# Learned estimates of DFT results for known or invented materials

NbCu3S4 (space group P-43m, cubic), arsenic-on-sulfur substitution (AsS), growth conditions most conducive to defect formation by ML-r2SCAN with HSE06 band edges (remark: further charges may be stable) => defect formation enthalpy with the Fermi energy at midgap 1.10 eV
TiSr2O4 (space group I4/mmm, tetragonal), aluminum-on-titanium substitution (AlTi) by an ML model of the study of a defect (r2SCAN, against HSE06's band edges, with one trapped carrier's self-interaction removed) (remark: further charges may be stable) => formation energy of the defect with the Fermi level at mid-gap, under growth conditions that favour it -0.27 eV
ScAlO3 (space group Pnma), interstitial H, in the growth that favours it most by ML-r2SCAN with HSE06 band edges (remark: further charges may be stable) => defect formation enthalpy with the Fermi energy at midgap 2.05 eV
Sb4P6Se18 (space group P2_1/c, monoclinic), nitrogen-on-selenium substitution (NSe), growth conditions most conducive to defect formation by ML-r2SCAN+rVV10 with HSE06 band edges (remark: further charges may be stable) => defect formation enthalpy with the Fermi energy at midgap 1.76 eV